Read every value below as a machine-learned estimate of what the stated method would give, not as a calculation or measurement. Some random noise has been added.

The ML-predicted HSE06 hybrid DFT number for the binding energy (positive if they attract) (between neutral defects) of the Zr–vacancy complex (Zr_{i}–V_{Mo}) in 2H-MoS2 is 5.52 eV.
Within ML-predicted HSE06 hybrid DFT, the pair binding energy for neutral defects (isolated defects minus complex) for a pair made of a Fe interstitial defect and a vanadium interstitial defect in h-boron nitride (No. 194) comes to 2.02 eV.
ML-predicted HSE06 hybrid DFT Eb (neutral defects, positive = bound) for the (Fe_B + Pd_i) complex in c-boron nitride: 3.0 eV.
The ML-predicted HSE06 hybrid DFT value of the association energy (energy released on pairing, with all species neutral) for Cu on the W sublattice directly beside substitutional F on the Se site in monolayer WSe2 is about 2.7 eV.
The ML-predicted HSE06 hybrid DFT data give the pairwise binding energy for the nearest-neighbour pair of substitutional Ga on the Mo site and substitutional Ca on the Mo site in monolayer MoSe2 (remark: all defects neutral) as about 1.0 eV.
With exchange and correlation described by ML-predicted HSE06 hybrid DFT, the binding energy (positive if they attract) (between neutral defects) for the Si-Ag pair (Si_{O}–Ag_{i}) in monoclinic hafnia is 3.20 eV.
ML-predicted HSE06 hybrid DFT | the Cr–Cl complex (Cr$_{\mathrm{i}}$–Cl$_{\mathrm{Te}}$) in zinc-blende ZnTe | E$_{bind}$ (positive means attraction) for neutral pair from neutral constituents | 0.2 eV
With exchange and correlation described by ML-predicted HSE06 hybrid DFT, the pairing energy (positive if bound) for neutral defects for F on O's site next to Y on Si's site in HfSiO4 (I41/amd) is 6.3 eV.
Q: What is the ML-predicted HSE06 hybrid DFT pair binding energy (energy of the isolated neutral defects minus that of the neutral pair) for one Mn atom adsorbed on the sheet adjacent to one Au atom adsorbed on the sheet in monolayer WSe2? A: 2.23 eV.
The ML-predicted HSE06 hybrid DFT data give the complex binding energy (neutral pair from neutral constituents, energy cost of separating the pair) for a H–Cr defect pair (H_S–Crᵢ) in zinc-blende ZnS (F4̄3m) as about 2.8 eV.
Going by ML-predicted HSE06 hybrid DFT, the E_bind (neutral defects, positive if bound) for a complex of a Ru interstitial and a Zn vacancy (Ru_{i}–V_{Zn}) in ZnTe (zinc telluride) should be 3.17 eV.
In the ML-predicted HSE06 hybrid DFT description of a complex of a vacancy on the O sublattice and vanadium replacing Zn in B4 zinc(II) oxide, the pairing energy (positive = bound) for neutral defects is 0.42 eV.
